Estimates for ideal, clean interfaces

Formula & Theory & Remark & W_sep [J/m^2] \\
\hline
Im-3m Ta(111) grown on Fm-3m Co2MnSn(111) & surrogate r2SCAN+rVV10 & - & 5.09 \\
Fm-3m Ni(110) grown on P6_3/mmc Mg3BN3(10-12) & surrogate r2SCAN+rVV10 & this method failed a lab check: work of separation & 1.8 \\
α-cristobalite-type SiO2(001)/Mo(110) interface & surrogate r2SCAN+rVV10 & this method failed a lab check: a work of adhesion's change between two substrates & 2.4 \\
I4/mcm Zr2Ni(110) grown on Fm-3m Al(111) & surrogate r2SCAN+rVV10 & - & 3.3 \\
P63/mmc Sr(10-11) on P63/mmc TiSe(10-10) & surrogate r2SCAN+rVV10 & - & 1.14 \\
P-3m1 NiTe2(0001) on Cccm SrGa2Te4(110) & surrogate r2SCAN+rVV10 & this method failed a lab check: work of separation & 0.36 \\
Fd-3m LuRh2(100) on Pnma CaMnO3(010) & surrogate r2SCAN+rVV10 & this method failed a lab check: work of separation & 3.85 \\
P6_3/mmc Co(0001) grown on P6/mmm VB2(10-12) & surrogate r2SCAN+rVV10 & - & 4.26 \\
Fm-3m TaC(100) grown on Pnnm CuSe2(101) & surrogate r2SCAN+rVV10 & - & 1.24 \\
P6/mmm HfB2(11-20) grown on Cmcm Ta3N5(110) & surrogate r2SCAN+rVV10 & this method failed a lab check: work of separation & 3.56 \\
I4/m Ti5Se4(110) grown on Pm-3m CoGa(111) & surrogate r2SCAN+rVV10 & - & 2.15 \\
P-3m1 La2O2S(01-11) grown on P6_3mc AlN(10-10) & surrogate r2SCAN+rVV10 & - & 1.47 \\
R-3m Sb(0001) grown on Fd-3m LaNi2(100) & surrogate r2SCAN+rVV10 & - & 1.51 \\
I4/mmm NbGa3(001) on P4/nmm NdSF(001) & surrogate r2SCAN+rVV10 & this method failed a lab check: work of separation & 1.71 \\
P2_13 CoSi(100) grown on F-43m NbRuSb(100) & surrogate r2SCAN+rVV10 & this method failed a lab check: work of separation & 2.85 \\
Pm-3m TiIr3(100) grown on P6_3/mmc Ti3SiC2(0001) & surrogate r2SCAN+rVV10 & - & 6.47 \\
Pm-3m HfRu(110) grown on P-3m1 Mg3Sb2(10-11) & surrogate r2SCAN+rVV10 & this method failed a lab check: work of separation & 1.89 \\
P6_3/mmc Nb2GaC(0001) grown on P6_3/mcm Zr5Al3C(0001) & surrogate r2SCAN+rVV10 & - & 4.25 \\
P6_3/mmc WS2(0001) grown on Fm-3m Li2O(111) & surrogate r2SCAN+rVV10 & - & 0.38 \\
Fm-3m KI(110) grown on P6_3/mmc WSe2(0001) & surrogate r2SCAN+rVV10 & - & 0.21 \\
P6/mmm ZrB2(11-20) grown on P-31m PbSb2O6(10-12) & surrogate r2SCAN+rVV10 & this method failed a lab check: work of separation & 3.48 \\
Fm-3m YSe(100) grown on P-62m TaN(10-10) & surrogate r2SCAN+rVV10 & - & 2.71 \\
Fm-3m Pb(100) on I-42d ZnSnSb2(110) & surrogate r2SCAN+rVV10 & this method failed a lab check: work of separation & 0.73 \\
P6/mmm TiB2(10-11) grown on Fm-3m NbC(100) & surrogate r2SCAN+rVV10 & - & 2.73 \\
Pn-3m Ag2O(100) grown on Pnnm PtO2(100) & surrogate r2SCAN+rVV10 & - & 2.3 \\
F-43m ScNiBi(110) grown on P2_1/c As2Se3(010) & surrogate r2SCAN+rVV10 & - & 1.22 \\
Pm-3m NdHg(100) grown on P2_12_12 Pd7Se4(100) & surrogate r2SCAN+rVV10 & - & 3.65 \\
Pnma BaCl2(100) on Fm-3m Tl2PtCl6(110) & surrogate r2SCAN+rVV10 & - & 0.31 \\
Fm-3m YSb(100) grown on Fm-3m PbS(111) & surrogate r2SCAN+rVV10 & this method failed a lab check: work of separation & 0.55 \\
P63/mmc Sr(0001) on R-3m Cs2O(0001) & surrogate r2SCAN+rVV10 & this method failed a lab check: work of separation & 0.22 \\
Pm-3m VIr3(110) grown on I4_1/a CaZnF4(001) & surrogate r2SCAN+rVV10 & this method failed a lab check: work of separation & 1.29 \\
P6_222 NbGe2(10-11) grown on Pbcn BiVO4(010) & surrogate r2SCAN+rVV10 & this method failed a lab check: work of separation & 1.1 \\